# Surrogate-model predictions

Ti3SiC2 on ZnO(0001) by ML-r²SCAN with HSE06 band edges (remark: this method failed a lab check) -> electron Schottky barrier -0.57 eV
Zr3In on AlSb(001) by ML-r²SCAN with HSE06 band edges (remark: this method failed a lab check) -> electron Schottky barrier 0.87 eV
V3Ir on AlGaSb2(001) by ML-r²SCAN with HSE06 band edges (remark: this method failed a lab check) -> electron Schottky barrier 0.61 eV
Pd on top of Ge(111) by ML-r²SCAN with HSE06 band edges (remark: this method failed a lab check) -> electron Schottky barrier 0.65 eV
Ag3Sn on top of AlGaN2(000-1) by ML-r²SCAN with HSE06 band edges (remark: this method failed a lab check) -> electron Schottky barrier 2.84 eV
Mg2Er on top of SiGe(001) by ML-r²SCAN with HSE06 band edges (remark: this method failed a lab check; 4f levels left out) -> electron Schottky barrier 0.30 eV
ScSi on diamond(111) by ML-r²SCAN with HSE06 band edges (remark: this method failed a lab check) -> electron Schottky barrier 4.07 eV
Nb4N5 on top of GaAs(001) by ML-r²SCAN with HSE06 band edges (remark: this method failed a lab check) -> electron Schottky barrier 0.80 eV
ZrGa2 on AlN(10-10) by ML-r²SCAN with HSE06 band edges (remark: this method failed a lab check) -> electron Schottky barrier 2.41 eV
PtSn4 on top of Si(111) by ML-r²SCAN with HSE06 band edges (remark: this method failed a lab check) -> electron Schottky barrier 0.70 eV
PdSb2 on GaN(000-1) by ML-r²SCAN with HSE06 band edges (remark: this method failed a lab check) -> electron Schottky barrier 1.73 eV
Er5Ga3 on ZnO(000-1) by ML-r²SCAN with HSE06 band edges (remark: this method failed a lab check; 4f levels left out) -> electron Schottky barrier -0.26 eV
CuZn on top of ZnO(0001) by ML-r²SCAN with HSE06 band edges (remark: this method failed a lab check) -> electron Schottky barrier 0.02 eV
CaMg2 on c-BN(001) by ML-r²SCAN with HSE06 band edges (remark: this method failed a lab check) -> electron Schottky barrier 3.16 eV
NiAl on top of β-Ga2O3(100) by ML-r²SCAN with HSE06 band edges (remark: this method failed a lab check) -> electron Schottky barrier 0.08 eV
MoB on SiGe(110) by ML-r²SCAN with HSE06 band edges (remark: this method failed a lab check) -> electron Schottky barrier 0.65 eV
Lu5Si3 on top of β-Ga2O3(-201) by ML-r²SCAN with HSE06 band edges (remark: this method failed a lab check) -> electron Schottky barrier -0.30 eV
Sc3In on top of ZnO(000-1) by ML-r²SCAN with HSE06 band edges (remark: this method failed a lab check) -> electron Schottky barrier -0.16 eV
Ti3AlC2 on top of Si(110), with interfacial Bi by ML-r²SCAN with HSE06 band edges (remark: this method failed a lab check) -> electron Schottky barrier 0.27 eV
Ca5Sb3 on top of InP(110) by ML-r²SCAN with HSE06 band edges (remark: this method failed a lab check) -> electron Schottky barrier 0.17 eV
PtZn on top of ZnS(110) by ML-r²SCAN with HSE06 band edges (remark: this method failed a lab check) -> electron Schottky barrier 1.61 eV
RhO2 on top of β-Ga2O3(100) by ML-r²SCAN with HSE06 band edges (remark: this method failed a lab check) -> electron Schottky barrier 2.02 eV
AuGa on top of CdSe(000-1) by ML-r²SCAN with HSE06 band edges (remark: this method failed a lab check) -> electron Schottky barrier 0.00 eV
RuB2 on top of β-Ga2O3(100) by ML-r²SCAN with HSE06 band edges (remark: this method failed a lab check) -> electron Schottky barrier 0.28 eV